Estimates from a network trained on simulations for possibly hypothetical materials (not first-principles results).

According to ML-r2SCAN+rVV10, the Pd(001)/K-terminated KMgF3(001) interface (remark: this method failed a lab check) has a work of separation of 0.43 J/m².

At the ML-r2SCAN with hybrid band edges level, a-Al0.5La0.5O0.91N0.39 in contact with 4H-SiC (remark: a learned potential made the glass; this method failed a lab check) shows a conduction-band offset ΔE_c (barrier for electrons) of 0.34 eV.

According to ML-r2SCAN+rVV10, Bi4TeS5 (C2/m) has a m_h of 0.53 m0.

According to ML-r2SCAN+rVV10, P63/mmc CrSb(0001) on I-42d AgGaSe2(101) (remark: this method failed a lab check) has a work of separation of 1.73 J/m².

According to ML-r2SCAN, Y3Tl on a-SiO2 (remark: a learned potential made the glass) has a work of adhesion W_ad for rigid separation of 2.71 J/m².

According to ML-r2SCAN, La2O7Pb2 (P3, #143) has a B_0 of 126 GPa.

At the ML-r2SCAN+rVV10 level, KNdGeO4 (P21) shows an average electron effective mass of 0.51 m0.

At the ML-r2SCAN+U level, the (100) surface of CrO2Sr (P4/mmm, #123) shows an ionization potential of 3.21 eV.

At the ML-r2SCAN+rVV10 level, Au2F8Pd (P21/c, #14) shows a m_h of 8.2 m0.

At the ML-r2SCAN, quasi-harmonic to first order level, RuAs2 (Pa-3) shows an α_V/3 at 300 K (r2SCAN) of 6.9 ×10⁻⁶ K⁻¹.

At the ML-HSE06 level, BeBi4HgK8 (R-3m, #166) shows a high-frequency dielectric constant ε_∞ of 6.11.

According to ML-r2SCAN+rVV10, the (0001) surface of HfNi3Te5HS (P-3m1) has a WF of 5.32 eV.

At the ML-r2SCAN with HSE06 band edges level, a N_O center in y-O7Si2Y2 (remark: further charges may be stable) shows a trap level E_t − E_v (0/-1) of 2.60 eV.

At the ML-RPBE level, the (110) surface of Nb4Si3 (P1, #1) shows a RPBE adsorption energy of N of -1.37 eV.

At the ML-r2SCAN+rVV10 with HSE06 band edges level, monolayer PbI2 on Pb(111) (remark: this method failed a lab check) shows an n-type SBH of -0.30 eV.

At the ML-HSE06 on a learned potential's paths level, V_O migration in InO4Ta (C2/m, #12) (ion charge: -2, path: the easiest) shows a barrier height for migration of 0.68 eV.

According to ML-r2SCAN, TiTc4Ge2 (R-3m) has a shear modulus μ of 87 GPa.

At the ML model of a dielectric-dependent hybrid + SOC level, the interface of β-Al1.25In0.25Ga0.5O3 with β-(Al0.75In0.25)2O3, coherently strained to (010)-oriented β-Al0.5Ga1.5O3 (remark: this method failed a lab check) shows a CBM of β-Al1.5In0.5O3 relative to β-Al1.25In0.25Ga0.5O3 of 0.03 eV.

At the ML-r2SCAN+rVV10 level, bilayer TlSiTe3 (remark: this method failed a lab check) shows a work of separation of 0.307 J/m².

At the ML-r2SCAN+rVV10 level, a-GeSiTeS (atomic ratio Ge:Si:Te:S = 29:14:20:37) (remark: a learned potential made the glass) shows a Young's modulus (Y) of 21.5 GPa.

At the ML-r2SCAN with HSE06 band edges level, the V3B2/Si(001) metal-semiconductor junction, with Ir segregation (remark: this method failed a lab check) shows an n-type SBH of 0.56 eV.

According to ML-r2SCAN, GeLa4P2Pd16Se8 (P4/mmm, #123) has a shear modulus μ of 30.0 GPa.

At the ML-r2SCAN level, GaN5Zr3 (P-1, #2) shows a formation energy from the elements of -1.46 eV/atom.

At the ML-HSE06 level, the (0001) surface of Ge8S3Tl4 (P-3m1, #164) (from the bulk band edges) shows an ionization potential of 3.83 eV.

At the ML-r2SCAN level, InPaPd2 (Fm-3m, #225) shows an electrical resistivity at 300 K of 44.7 μΩ cm.

According to ML-r2SCAN+rVV10 with HSE06 band edges, an Ir(111) contact to phosphorene monolayer (remark: this method failed a lab check) has an n-type SBH of 0.39 eV.

At the ML-r2SCAN level, an isolated Bi solute atom in β-W shows an impurity solution energy relative to its pure element of 3.85 eV.

At the ML-r2SCAN level, the (001) surface of B2Ni2Ta (I4/mmm, #139) shows a WF of 4.51 eV.

At the ML-r2SCAN level, Ag35Cr10In2Se17 (F-43m, #216) shows an estimated E_gap of 0.00 eV.

At the ML-r2SCAN level, CrBe4Al (P63mc) shows an unscreened plasma frequency of 2.76 eV.

At the ML-r2SCAN level, the TiRe/Ge(111) metal-semiconductor junction shows an interfacial energy per unit area (γ_int) of 0.45 J/m².

According to ML-HSE06, a P_S center in BaS3 (P-421m, #113) (remark: further charges may be stable) has a trap level E_t − E_v (+1/0) of 0.48 eV.